Surrogate-model predictions

Calculations on the nearest-neighbour configuration of substitutional Se on the O site and the Nb_Hf substitutional defect in monoclinic HfO2 (P21/c) with estimated HSE06 yield a defect-pair binding energy for Nb_Hf(+1) + Se_O(0) → Nb_Hf–Se_O(+1) of 0.34 eV.

Calculations on Cr(i) in the +3 charge state in SiO2 (α-quartz) with surrogate r2SCAN yield an activation energy for migration of 0.53 eV.

Calculations on Y migration by the vacancy mechanism in BN (F-43m) (zinc-blende, on B's site, paired with a vacancy of B, charge -3) with ML-estimated r2SCAN yield a long-range migration barrier of 3.75 eV.

With ML-estimated HSE06, we obtain for Li at an Al site paired with a C interstitial in alpha-Al2O3 (remark: shallow levels aren't counted) a ε(0/-1) − E_V of 3.66 eV.

Calculations on nitrogen at a silicon site paired with scandium at a germanium site in SiGe, ordered as zinc blende (the real alloy is random) with ML-estimated HSE06 yield a fixed-charge binding energy for N_Si(0) + Sc_Ge(-1) → N_Si–Sc_Ge(-1) of 1.12 eV.

Calculations on La occupying one Zr site next to an empty Hf lattice site in HfZrO4 (Pc) (an ordered alloy) with estimated HSE06 (remark: shallow levels aren't counted) yield a position of the -1/-2 level above the VBM of 1.89 eV.

With surrogate HSE06, we obtain for a single Cl atom replacing O with a single Hf atom replacing Zr as its nearest neighbour in monoclinic ZrO2 (remark: shallow levels aren't counted) a transition level above valence band (+1/0) of 4.77 eV.

Calculations on a complex of an extra, interstitial Cr atom and an O interstitial in 4H-SiC (P63mc) with ML-HSE06 yield a binding energy (attraction positive) for Cr_i(+1) + O_i(-2) → Cr_i–O_i(-1) of 1.83 eV.

Calculations on La on Ga moving with a neighbouring V_Ga [-3] in Ga2O3 (β-phase) with ML-HSE06 yield an activation energy for migration of 2.34 eV.

With estimated HSE06, we obtain for Be substituting for Ga paired with Hf substituting for Ga in zinc-blende GaAs (F-43m) a E_B (neutral) of 1.67 eV.

With ML-HSE06, we obtain for the Ge-on-Ga substitution adjacent to one B atom in place of a host Ga atom in In0.5Ga0.5As, with In and Ga in alternate (001) planes (the real alloy is mostly random) an energy released by the reaction B_Ga(0) + Ge_Ga(+1) → B_Ga–Ge_Ga(+1) of -0.03 eV.

With ML-estimated HSE06, we obtain for the Sn_Ga-Co_i complex in wurtzite GaN (remark: shallow levels aren't counted) a E_C − ε(+1/0) of 0.13 eV.